formula & space group & theory & remark & result \\
\hline
NaMg3AlTe5 & P213 & ML-r²SCAN+rVV10 & - & ΔE$_f$ -0.92 eV/atom \\
GaAs/In$_{0.25}$Al$_{0.375}$Ga$_{0.375}$As$_{0.75}$P$_{0.25}$ heterostructure on a (001) In$_{0.5}$Al$_{0.5}$As substrate & - & ML-HSE06+SOC & this method failed a lab check & valence band offset ΔE$_v$ (positive if lower in In$_{0.25}$Al$_{0.375}$Ga$_{0.375}$As$_{0.75}$P$_{0.25}$) 0.33 eV \\
Zr$_2$Pd on InGaP$_2$(110) & - & ML-r²SCAN with HSE06 band edges & this method failed a lab check & electron barrier height 0.78 eV \\
F-43m ZnTe(110) on Pm-3m Mg3NF3(100) & - & ML-r²SCAN+rVV10 with HSE06 band edges & - & valence band offset ΔE$_v$ (positive if lower in Mg$_3$NF$_3$) 1.95 eV \\
Hf$_2$Ni on ZnO(000$\bar{1}$) & - & ML-r²SCAN with HSE06 band edges & this method failed a lab check & electron barrier height -0.17 eV \\
LiRhO$_2$(0001)/P(010) & - & ML-r²SCAN+rVV10 with HSE06 band edges & - & valence band offset ΔE$_v$ (positive if lower in P) -1.05 eV \\
ZnSi$_7$N$_{10}$ & Pc, no. 7 & ML-HSE06 & - & estimated band-gap energy 5.35 eV \\
cubic CuI(110)/BaCu$_4$S$_3$(010) & - & ML-r²SCAN+rVV10 & this method failed a lab check & ideal work of separation 0.48 J m-2 \\